Estimates, from a fitted model

For each compound: ML-estimated volume modulus [GPa]; ML-estimated volume per atom [Å³]; ML-estimated formation energy [eV/atom]; ML-estimated polycrystalline shear modulus [gigapascals]
ErSi4Mo, 139 16.03 -0.51 100
YNi4P12 (Im-3, No. 204), 139 14.72 -0.51 87
TaC0.7448Ga0.2352, 259 12.53 -0.66 139
Sr2YAsO6 (Fm-3m, No. 225), 151 13.25 -3.01 82
EuNi2, 99 16.00 -0.29 38.5
Al2Cu0.96Ag0.04Se3.5, 57 22.7 -0.91 26.0
Nd0.2Gd1.8S3 (C2/m, No. 12), 81 22.9 -2.33 37.0
Sm5Ru2, 56 26.7 -0.28 20.6
ScPd1.75C0.25Sn, 125 17.17 -0.84 42.7
SbBr (P4_2/nmc, No. 137), 18.3 32.8 -0.41 8.1
Sn(Cr3S4)2, 72 17.14 -0.82 39.6
Ti2Al0.26Ga0.74C, 150 13.68 -0.80 112
YbSb12Ru4, 100 23.1 -0.33 50.1
Cd2Mg(BO3)2, 119 10.85 -2.30 47.4
LaAu2BrO4, 102 16.61 -1.40 30.4
Tb5Rh4Cl4, 73 22.2 -1.53 26.6
Ba2SnCl2F4, 38.6 20.9 -3.19 19.3
BaCo5, 84 15.88 0.07 34.1
Si0.25Sn0.75, 55 29.6 0.02 27.7
CaYbSi4N7, 181 11.22 -1.53 112
Sr9Li13MgSi6N19, 94 12.23 -1.07 61
Na2MgSi2O6, 75 12.15 -2.93 44.9
TeH, 10.8 22.7 0.08 6.7
NbSi6SnS10, 26.2 22.8 -0.70 17.3